Machine-learning estimates, not calculations

crystal  symmetry  case  theory  result
diamond  -  +2 state of Ca substituting C and migrating via a C vacancy  surrogate r2SCAN  kinetic barrier to long-range diffusion 8.69 eV
In2O3  -  Al(i) in charge state +1, bixbyite  ML-r2SCAN  rate-limiting migration barrier 1.38 eV
bulk hexagonal BN  -  Al on B's site next to O on N's site  ML-predicted HSE06  pair binding energy (Al_B(0) + O_N(0) → Al_B–O_N(0)) 2.38 eV
monoclinic ZrO2  P21/c  complex of F substituting for O and an interstitial Cl atom at nearest-neighbour separation  estimated HSE06  complex binding energy, F_O(0) + Cl_i(-1) → F_O–Cl_i(-1) 0.54 eV
SiC  F-43m  F migration by the vacancy mechanism, 3C, on Si's site, paired with a vacancy of Si, charge -2  estimated HSE06  long-range migration barrier 5.27 eV
zinc-blende GaSb  F-43m  extra, interstitial Li atom beside Ba on the Ga site  surrogate HSE06  fixed-charge binding energy (q = 0) 0.41 eV
tetragonal SrTiO3  -  Cu interstitial in the +3 charge state  estimated r2SCAN  migration energy 1.75 eV
zinc-blende GaAs  -  complex of Ca on the Ga sublattice and Ga occupying one As site at nearest-neighbour separation  ML-HSE06  defect-pair binding energy for Ca_Ga(-1) + Ga_As(0) → Ca_Ga–Ga_As(-1) 0.37 eV